Zn₂Na₂Si₂O₇ [No. 40]
functional: ML-r2SCANh
electronic contribution to the dielectric constant: 2.6

AlBe₂LiS₄ [No. 7]
functional: ML-r²SCAN
electronic contribution to the dielectric constant: 4.5

In₅AgSe₈ [No. 51]
functional: ML-r2SCAN and r2SCAN+rVV10
electronic contribution to the dielectric constant: 9

Fe₃AsCl₂O₁₃ [No. 176]
functional: ML-HSE
electronic contribution to the dielectric constant: 3.5

La₆Ca₂BaO₁₂ [No. 174]
functional: ML-r²SCAN
ε_elec from r2SCAN: 4.2

Ta3Al7Ni3O18 [Pmn21]
functional: ML-r²SCAN
electronic contribution to the dielectric constant: 5.3

HgLiRbS₂ [No. 119]
functional: ML-r²SCAN
ε_elec from r2SCAN: 5.0

NiMg₄O₅ [No. 12]
functional: ML-r2SCAN+U and HSE06
electronic contribution to the dielectric constant: 3.3

Ca4LaO(AlO3)3 [Cm]
functional: ML-HSE
electronic contribution to the dielectric constant: 3.2

Rh₄YNaO₈ [No. 216]
functional: ML-r²SCAN
electronic contribution to the dielectric constant: 6.7

CaNiVO₉As₂ [No. 62]
functional: ML-r2SCAN+U and HSE06
electronic contribution to the dielectric constant: 3.4

iron vanadate-II
functional: ML-r2SCAN+U and HSE06
electronic contribution to the dielectric constant: 4.7

ordered Mg₀.₇₅Zn₀.₂₅S [No. 215]
functional: ML-r²SCAN
electronic contribution to the dielectric constant: 4.1

AlBe₂CuO₄ [No. 31]
functional: ML-r²SCAN
ε_elec from r2SCAN: 3.7

ordered MgTe₀.₇₅Se₀.₂₅ [No. 215]
functional: ML-HSE
electronic contribution to the dielectric constant: 4.8

LiSrGaP2 [P21/c]
functional: ML-r²SCAN
ε_elec from r2SCAN: 8